These calculated values have been blurred a little, so none is exact

Crystal	Case	Method	Binding energy associated with Be_Si(-2) + Ti_Si(0) → Be_Si–Ti_Si(-2) [eV]
4H-SiC	single Be atom replacing Si with substitutional Ti on the Si site as its nearest neighbour	approximate HSE06	0.37